Predictions of a model fitted to DFT (not calculations):

[ML-DFT-HSE06] trigonal RbCdCrCl6 in P312: estimated least direct gap = 4.3 eV
[ML-DFT-r2SCAN] MgCo2Cl2 in Cmmm: hydrostatic bulk modulus = 28 GPa
[ML-r2SCAN+rVV10] monoclinic In2CrHf2Se6 in C2/m: Debye temperature = 199 K
[ML-r2SCAN shifted to the HSE06 gap] NaYS2 in R-3m: refractive index at 589 nm (across c) = 2.3
[ML-r2SCAN+U] tetragonal CsAuMoO4 in I-4: estimated least direct gap = 3.1 eV
[ML-DFT-r2SCAN] monoclinic LiAl(SeO4)2 in C2, temperature: 300 K: lattice thermal conductivity in 100 nm grains = 1.3 W/(m K)
[ML-DFT-r2SCAN] YOCl in P4/nmm, at 300 K: lattice thermal diffusivity = 2.5 mm²/s
[ML-DFT-r2SCAN] non-crystalline Co47Pb21B32 (at.%) (remark: a learned potential made the glass): mean bond length = 2.49 Å